Surrogate-model predictions for known or invented materials (not first-principles results).

Calculations on SrBaZnSbAs (Cmc2_1) with ML-r2SCAN+rVV10 yield a stiffness matrix element C66 of 26.4 GPa.
Calculations on Ag2CdGeSe2S2 (C2) with ML-r2SCAN+rVV10 and r2SCAN yield a total IR intensity of 1582 km/mol.
With ML-r2SCAN+rVV10, we obtain for ZrGe (010) deposited on Zr9S2 (110) a ΔΦ (film relative to the substrate) of 0.46 eV.
Calculations on YbMg2 (P63/mmc) with ML-DFT-r2SCAN yield an ε_2 at 1 eV excluding the intraband (Drude) term of 41.7.
Calculations on BaTiSi2O7 (Cmcm) with ML-DFT-HSE06 yield a reflectivity below the band gap of 0.071.
Calculations on a neutral vacant Al site in Ni15PdAl4 (P4/mmm) (μ_Al at the Al-rich limit) with ML-DFT-r2SCAN yield a net moment change of 2.07 μ_B.
Calculations on ordered Si4.5Sn0.5Zn (P4/mmm) with ML-DFT-r2SCAN yield an ε_2 at 1 eV excluding the intraband (Drude) term of 8.1.
Calculations on Cd5Ag10Sn2Ge3S20 (C2) with ML-r2SCAN+rVV10 and r2SCAN yield a piezoelectric stress coefficient e_33 maximized over crystal orientation of 0.37 C/m².